To the reader: each result here is what a machine-learned model estimates the named functional would give, not a calculation or measurement. Some random noise has been added.

The attachment energy (one extra neutral interstitial joining a neutral cluster, positive if bound) obtained with surrogate HSE06 for an extra copper atom between lattice sites added to a complex of one vacancy and one Sn on adjoining lattice sites in α-germanium is about 2.9 eV.
Going by surrogate HSE06, the binding energy Eb (neutral defects, positive means attraction) for the Al interstitial neighboring substitutional Ag (Al_i–Ag_Ge) in diamond-cubic Ge (Fd-3m, no. 227) should be 3.0 eV.
The surrogate HSE06 functional places the trapping energy (energy released when the neutral cluster binds one more neutral interstitial) for the complex formed when vanadium at an interstitial site joins a complex of one vacancy and one Al on adjoining lattice sites in diamond cubic elemental silicon (Fd3̄m, cubic) at about 2.8 eV.
The predicted minimum segregation energy (interface minus semiconductor interior, at the most favourable site) for silver at an interstitial site where VGe₂ meets Ge(110) (remark: an idealized interface), using surrogate r²SCAN, is -2.4 eV.
The surrogate HSE06 data give the stepwise interstitial binding energy for silicon containing the ruthenium interstitial attached to a single SnV defect (remark: all defects neutral) as 3.4 eV.
In the surrogate HSE06 description of an interstitial hydrogen atom added to a vacant site bordered by four Te in substitutional positions in diamond-cubic Ge (Fd$\bar{3}$m), the interstitial detachment energy (cost of moving the added interstitial far from the cluster, all species neutral) is about 1.3 eV.
The entry for the As2V cluster in diamond-cubic germanium (Fd-3m, cubic) (remark: all defects neutral) records the surrogate HSE06 total vacancy-dopant binding energy as about 3.3 eV.
For B on Si's site next to Sr on Si's site in zinc-blende SiGe (F-43m, an ordered alloy), the binding energy (positive if they attract) (between neutral defects) expected from surrogate HSE06 is about 0.8 eV.
